Estimates, from a fitted model

Each compound, then its ML-estimated lattice constant a [ångströms]
Zr0.93Se1.4Te0.6 (P-3m1, No. 164): 3.869
Zr2BiN (P4/nmm, No. 129): 3.604
RbMn2S2 (I4/mmm, No. 139): 4.233
NaTa0.62Nb0.38Te3 (Pm-3m, No. 221): 7.33
Ba4Al2AgB8Br3O18 (P42nm, No. 102): 11.36
LaSiAu0.97Sn0.03 (P-62m, No. 189): 4.739
P63 Fe0.96Nb0.04I3O9: 9.52
Pm-3m Eu3SnO: 4.894
Fm-3m FeMnNbGe: 6.261
Li2PtAu (F-43m, No. 216): 5.430
P4/mmm FeAuPt2: 3.464
Cs2AgBiBr3.09I2.91 (Fm-3m, No. 225): 11.12
P63/mmc Mn0.59Co0.41NiGe: 4.005
P4/nmm CaBiNF: 3.820
F-43m Tb4RuCd: 13.53
Ni21Ag2B6 (Fm-3m, No. 225): 9.79
CrCd2Nb2 (P4/mbm, No. 127): 6.222
GeH6C2S (P43212, No. 96): 8.82
ScH3Te3O6 (P63, No. 173): 8.42
SbPtTaO6 (P-31c, No. 163): 4.836
TlCo (Pm-3m, No. 221): 3.563
DyFe4Ta8 (I4/mmm, No. 139): 6.210
Co3Sn1.83In0.17S2 (R-3m, No. 166): 5.480
LiAl4Ru0.5Fe0.5 (I4/mcm, No. 140): 7.40
NiSnP2 (Im-3, No. 204): 7.79
Mn3NiNb2S9 (P-3c1, No. 165): 6.056
Pm-3m Cs2.82HK0.18Se: 5.825
OsPV (P-62m, No. 189): 6.41
Sr5B4WO14 (P4/mnc, No. 128): 9.41
Sr2NiO2Cd2S2 (I4/mmm, No. 139): 4.056
P6/mmm HfAu2: 3.725
P4/mbm HoTe2Si2: 5.507